Estimates for ideal, clean interfaces

{"formula": "film of tetragonal Sn (110) on tetragonal BaTiO₃ (100)", "xc": "ML-estimated r2SCAN+rVV10", "remark": "this method failed a lab check: work of separation", "work of separation [J/m²]": 0.66}
{"formula": "CuPd (110) in contact with MoB₂ (10−14)", "xc": "ML-estimated r2SCAN+rVV10", "remark": "this method has passed no lab check, and failed one on pairs that react", "work of separation [J/m²]": 3.43}
{"formula": "film of hexagonal Re (0001) on bcc W (100)", "xc": "ML-estimated r2SCAN+rVV10", "work of separation [J/m²]": 5.83}
{"formula": "film of hexagonal PtSn (10-11) on tetragonal CoPt (101)", "xc": "ML-estimated r2SCAN+rVV10", "work of separation [J/m²]": 2.82}
{"formula": "film of cubic SrTiO₃ (100) on orthorhombic OsP₂ (101)", "xc": "ML-estimated r2SCAN+rVV10", "work of separation [J/m²]": 1.3}
{"formula": "film of hcp Tl (0001) on orthorhombic RuP₂ (010)", "xc": "ML-estimated r2SCAN+rVV10", "remark": "this method failed a lab check: work of separation", "work of separation [J/m²]": 1.21}
{"formula": "film of TiSi₂ (010) (Fddd) on cubic InP (111)B", "xc": "ML-estimated r2SCAN+rVV10", "remark": "this method failed a lab check: work of separation", "work of separation [J/m²]": 1.76}
{"formula": "W(110) on ReB2(10−10) (rhenium diboride structure)", "xc": "ML-estimated r2SCAN+rVV10", "remark": "this method has passed no lab check, and failed one on pairs that react", "work of separation [J/m²]": 5.8}
{"formula": "film of antiperovskite Ti₃AlN (110) on cubic Ca (100)", "xc": "ML-estimated r2SCAN+rVV10", "work of separation [J/m²]": 2.13}
{"formula": "film of orthorhombic Pd₇Se₄ (010) on WC-type ZrTe (10-11)", "xc": "ML-estimated r2SCAN+rVV10", "work of separation [J/m²]": 2.93}
{"formula": "Fm-3m Al(100) on P63/mmc Ti2GaC(0001)", "xc": "ML-estimated r2SCAN+rVV10", "work of separation [J/m²]": 4.04}
{"formula": "I-43d Bi4Si3O12(110) on P21/m ZrS3(001)", "xc": "ML-estimated r2SCAN+rVV10", "work of separation [J/m²]": 0.23}
{"formula": "Pm-3m YZn(110) on Pm-3m ScPd3(110)", "xc": "ML-estimated r2SCAN+rVV10", "work of separation [J/m²]": 3.71}
{"formula": "P63/mcm Hf5Ge3(10-10) on P6/mmm ScB2(0001)", "xc": "ML-estimated r2SCAN+rVV10", "work of separation [J/m²]": 5.59}
{"formula": "P6/mmm YCo5(0001) on P4/nmm ZrS(001)", "xc": "ML-estimated r2SCAN+rVV10", "work of separation [J/m²]": 2.06}
{"formula": "film of trigonal Sc₂C (10-10) on orthorhombic BaPdS₂ (010)", "xc": "ML-estimated r2SCAN+rVV10", "remark": "this method failed a lab check: work of separation", "work of separation [J/m²]": 2.01}